Estimates from a network trained on simulations (not calculations):

Q: What does ML-r2SCAN+rVV10 give for a (100)-oriented surface of NaLiCaI4 [Pnma]?
A: The ionization energy is 6.71 eV.

Task: estimate the ML-r2SCAN+rVV10 result for amorphous Zr73Hf27 oxynitride with 41% N (remark: a learned potential made the glass).
Answer: Young's modulus 153 GPa

Q: What does ML-r2SCAN+rVV10 give for amorphous Ge-Ga-Sn-O (cation ratio Ge:Ga:Sn = 63:25:12) (remark: a learned potential made the glass)?
A: The formation energy is -1.75 eV/atom.

Task: estimate the ML-HSE06+SOC result for a CdSe0.8125S0.1875/Mg0.3125Zn0.6875Te heterostructure, coherently strained to (110)-oriented GaSb (remark: this method failed a lab check).
Answer: electron barrier from the first layer into the second 1.48 eV

Task: estimate the ML-r2SCAN result for CdSrO2 [Pmn21].
Answer: mean electron effective mass 0.30 m_e

Task: estimate the ML-r2SCAN with HSE06 band edges result for La_Dy in orthorhombic Dy2TiO5 (remark: further charges may be stable; 4f levels left out).
Answer: transition level above valence band (0/-1) 5.03 eV

Task: estimate the ML-r2SCAN+rVV10 result for the (0001) surface of SrInPTe [R3m].
Answer: surface energy 0.54 J/m2

Task: estimate the ML-r2SCAN result for Zr7Be8Nb8N [P21/m].
Answer: predicted band gap 0.00 eV

Q: What does ML-r2SCAN+rVV10 give for KBiMgCl6 [P-31c]?
A: The bulk modulus is 19.9 GPa.

Task: estimate the ML-r2SCAN+rVV10 result for monolayer PtSe2 on V(110).
Answer: unrelaxed work of separation 3.60 J/m²

Q: What does ML-r2SCAN+rVV10 with HSE06 band edges give for a film of In(101) on MgSiN2(010)?
A: The electron barrier is 2.76 eV.

Q: What does ML-r2SCAN give for a largely disordered RuTl/a-ZrO2 gate stack (remark: a learned potential made the glass)?
A: The unrelaxed work of separation is 0.66 J/m².

Task: estimate the ML-r2SCAN result for a (111)-oriented surface of Ta3Mg5 [Cmmm].
Answer: work function 3.79 eV

Task: estimate the ML-r2SCAN result for a (110)-oriented surface of Ti2OAl [Fm-3m].
Answer: work function 3.53 eV

Task: estimate the ML-r2SCAN+rVV10 with HSE06 band edges result for P63/mmc Ti2AlC(0001) on P-3m1 HfTe2(0001) (remark: this method failed a lab check).
Answer: electron barrier 0.11 eV

Q: What does ML-PBEsol give for a (0001)-oriented surface of Ga2CuAl [P-3]?
A: The work function is 4.32 eV.